Estimated by a model fitted to DFT

ML-estimated HSE06 predicts that a complex of Mg on the Ga sublattice and substitutional I on the N site at nearest-neighbour separation in wurtzite GaN (space group P63mc) has a binding energy (positive if they attract) (Fermi level at the conduction band's bottom) of 0.91 eV. surrogate HSE06 predicts that substitutional Bi on the C sublattice beside B replacing a C atom in 3C-SiC has a defect-pair binding energy for B_C(0) + Bi_C(+1) → B_C–Bi_C(+1) of 0.91 eV. ML-estimated HSE06 gives the K_i defect as a nearest neighbour of Sr occupying one Hf site in HfZrO4 (space group Pc) (an ordered alloy) a pair binding energy (Sr_Hf(-2) + K_i(-1) → Sr_Hf–K_i(-3)) of 0.22 eV. ML-estimated HSE06 gives Ga on the Sn sublattice directly beside P on the O sublattice in alpha-SnO (remark: shallow levels aren't counted) a ε(0/-1) referenced to the valence band edge of 0.56 eV. estimated HSE06 gives a complex of beryllium on the gallium site and indium in place of one gallium atom in zinc-blende GaP a E_B (neutral) of 0.05 eV. estimated HSE06 gives an interstitial Cu atom next to As occupying one Hf site in monoclinic HfO2 a binding energy with the Fermi level at mid-gap of 0.39 eV. surrogate DFT (r2SCAN) predicts that vanadium interstitial migration in β-Ga$_{2}$O$_{3}$ (doubly positive) has a migration barrier of 0.88 eV. surrogate r2SCAN predicts that Bi(i) in charge state +1 in GeO2 (α-quartz) has a diffusion barrier of 0.89 eV. ML-r2SCAN predicts that migration of interstitial argon in AlAs (space group F-43m) (zinc-blende, charge 0) has a hopping barrier for long-range diffusion of 1.13 eV. estimated HSE06 predicts that the nearest-neighbour configuration of a single H interstitial and one Mo atom in place of a host In atom in bixbyite In2O3 (remark: shallow levels aren't counted) has a +4/+3 level relative to the VBM of 1.32 eV. estimated HSE06 predicts that a nearest-neighbor pair of a Co_i interstitial and tantalum replacing an indium atom in zinc-blende InP has a binding energy of the neutral pair of 0.35 eV. estimated HSE06 gives the Na-on-Al substitution and an interstitial F atom side by side in alpha-Al2O3 (space group R-3c) a binding energy in the neutral charge state of 1.51 eV.